Estimated by a model fitted to DFT

compound	theory	remark	work of separation [J/m²]
hexagonal Co(10$\bar{1}$1)/cubic InSb(110) interface	estimated r2SCAN+rVV10	this method failed a lab check: work of separation	1.96